Surrogate-model predictions

4H-SiC, nearest-neighbor pair of a Ge_C substitution and a C_Si substitution / ML-predicted HSE06 (remark: shallow levels aren't counted) / thermodynamic +1/0 level above the valence band: 0.64 eV
monoclinic HfO2, Li on Hf's site next to P on Hf's site / surrogate HSE06 (remark: shallow levels aren't counted) / ε(+1/0) referenced to the valence band edge: 0.96 eV